The following values are all machine-learning estimates of the named functional's results, rather than calculations or measurements. Some random noise has been added.

Method: ML-predicted hybrid DFT (HSE06); property: binding energy Eb (neutral defects, positive if bound); structure: the Al_i–Ta_i pair in 3C-carborundum; value: about 1.34 eV.
The ML-predicted hybrid DFT (HSE06) binding energy (positive if they attract) (between neutral defects) for a complex of interstitial vanadium and interstitial manganese in CuAu-I ordered InGaAs2 (P-4m2, no. 115, chemically ordered alloy) is 2.6 eV.
Using ML-predicted r2SCAN+rVV10, we find that the work of separation for the Rh(001)/ZrSiO$_{4}$(101) interface after the addition of fluorine at an areal density of 9.3 nm^-2 (remark: this method failed a lab check: a work of adhesion's change between two substrates) is 0.8 J m⁻².
Within ML-predicted hybrid DFT (HSE06), the defect-defect binding energy for nitrogen at a site normally held by Se paired with a single beryllium atom replacing W at nearest-neighbour distance in ML WSe$_{2}$ (remark: all defects neutral) comes to 1.0 eV.
For the binding energy of the complex (neutral defects, > 0 is attractive) of a pair made of a vacant Si site and As replacing Si in zinc-blende Si0.5Ge0.5 (No. 216, long-range-ordered alloy), ML-predicted hybrid DFT (HSE06) yields about 1.72 eV.
Estimated binding energy E<sub>b</sub> (neutral defects, isolated defects minus complex) for Be on Si's site next to Ge on Si's site in diamond cubic Si (Fd-3m) (ML-predicted hybrid DFT (HSE06)): 0.26 eV.
The entry for a Co–Co defect pair (Co_La–Coᵢ) in rhombohedral LaAlO₃ (R-3c) records the ML-predicted hybrid DFT (HSE06) binding energy Eb (neutral defects, positive if bound) as about 2.5 eV.
The ML-predicted r2SCAN+rVV10 value of the impurity-modified work of separation for the Ta(110)/TiAl-terminated Ti$_{3}$AlN(001) boundary decorated with chromium at an areal density of 7.4 nm^-2 (remark: this method has passed no lab check, and failed one on pairs that react) is about 4.12 J m⁻².
We report the ML-predicted DFT (r2SCAN) relaxed work of separation (impurity left on the energetically preferred surface) for Sn(100) in contact with Mo$_{2}$B(101) across an interface containing sulfur impurities at 6.6e14 cm⁻² (remark: not checked against measurements) as 0.2 J m⁻².
When an interface between Tl (hcp) and SiGe(110) containing the fluorine interstitial (remark: an idealized interface) is treated with ML-predicted DFT (r2SCAN), the segregation energy per dopant atom is -1.89 eV.
Within the ML-predicted DFT (r2SCAN) approximation, the dopant segregation energy (positive if the dopant prefers the semiconductor interior to every interface site) for the silver interstitial in the interfacial region of YGe (CrB type)/Si(111) (remark: an idealized interface) takes the value -0.8 eV.
Our ML-predicted r2SCAN+rVV10 estimate of the relaxed separation work for the interface between RuAl(110) and CaF$_{2}$(110) containing a sheet density of 8.4e14 aluminum atoms per cm² (remark: this method failed a lab check: a work of adhesion's change between two substrates) is about 0.5 J m⁻².
